Formula & Space group & System & Method & Remark & Result \\
\hline
Mg (0001) contact to ML ZrSe$_{3}$ & - & - & ML-r²SCAN+rVV10 with HSE06 band edges & this method failed a lab check & barrier height Φ$_{Bn}$ 0.15 eV \\
Cs$_{4}$TlZr$_{7}$W$_{4}$Ta$_{7}$O$_{42}$ & P1, no. 1 & - & ML-r²SCANh & - & static relative permittivity 15.8 \\
La$_{2}$Mg$_{6}$Zn & C2/m, no. 12 & - & ML-DFT-r2SCAN & - & ω$_{p}$ 3.02 eV \\
VMoRu$_{2}$Pt$_{2}$Rh$_{16}$ & P-42m, no. 111 & - & ML-DFT-r2SCAN & - & estimated energy band gap 0.00 eV \\
IrB & P4/nmm, no. 129 & (001) surface plane & ML-DFT-r2SCAN & - & surface energy per unit area 1.76 J/m^2 \\
Si$_{0.55}$P$_{0.27}$Al$_{0.18}$O$_{2.045}$ glass & - & - & ML-DFT-r2SCAN & a learned potential made the glass & static relative permittivity 4.18 \\
RbLuPS$_{4}$ & I4/mcm, no. 140 & - & ML-DFT-HSE06 & - & estimated energy band gap 2.96 eV \\
Li$_{2}$W$_{3}$O$_{4}$ & P1, no. 1 & neutral V$_{\mathrm{O}}$, O-rich & ML-DFT-r2SCAN & - & E$_{form}$ 5.04 eV \\
hexagonal CdS (10-10)/MoSe$_{2}$ (0001) heterostructure & - & - & ML-r²SCAN+rVV10 with HSE06 band edges & - & ΔE$_{v}$ (CdS relative to MoSe$_{2}$) -0.95 eV \\
MnSbSe$_{3}$ & C2/m, no. 12 & (101) surface plane & ML-r²SCAN+rVV10 & - & VBM depth below vacuum 5.08 eV \\
Pm-3m FeRh(100) on Ia-3 La2O3(110) & - & - & ML-r²SCAN+rVV10 & this method failed a lab check & work of separation W$_{sep}$ 1.64 J/m^2 \\
ordered SrMg$_{1.5}$Zn$_{0.5}$ & R-3m, no. 166 & - & ML-DFT-r2SCAN & - & ω$_{p}$ 4.60 eV \\